Estimates for ideal, clean interfaces

formula & theory & remark & work of separation per unit area [J m⁻²] \\
\hline
Fd-3m Ti2C(111) on R-3m B6P(0001) & ML-predicted r²SCAN+rVV10 & this method failed a lab check: work of separation & 5.9 \\
hexagonal Sr (10$\bar{1}$0)/hexagonal LaSeF (0001) & ML-predicted r²SCAN+rVV10 & this method failed a lab check: work of separation & 1.42 \\
monoclinic Pt$_3$Si (11$\bar{1}$)/CsCl-type PrHg (111) & ML-predicted r²SCAN+rVV10 & - & 3.48 \\
Fm-3m Pd(100) on Pnma Co2Si(001) & ML-predicted r²SCAN+rVV10 & - & 4.05 \\
cubic CoSi (110)/tetragonal Ta$_5$Si$_3$ (101) & ML-predicted r²SCAN+rVV10 & - & 3.88 \\
fcc Ni (110)/hexagonal Zn (0001) & ML-predicted r²SCAN+rVV10 & - & 3.6 \\
cubic TiN (100)/hexagonal K$_3$Sb (10$\bar{1}$1) & ML-predicted r²SCAN+rVV10 & this method failed a lab check: work of separation & 0.35 \\
cubic Sc$_3$InN (100)/rock-salt NdTe (100) & ML-predicted r²SCAN+rVV10 & - & 1.82 \\
cubic ScF$_3$ (110)/cubic TiNiSn (110) & ML-predicted r²SCAN+rVV10 & - & 1.1 \\
chalcopyrite-type CuPN$_2$ (110)/orthorhombic AgCu$_2$PS$_4$ (010) & ML-predicted r²SCAN+rVV10 & - & 0.83 \\
monoclinic HfTe$_3$ (001)/L12 CuAu$_3$ (110) & ML-predicted r²SCAN+rVV10 & - & 1.25 \\
tetragonal CoGa$_3$ (001)/trigonal IrGe$_4$ (10$\bar{1}$1) & ML-predicted r²SCAN+rVV10 & - & 2.42 \\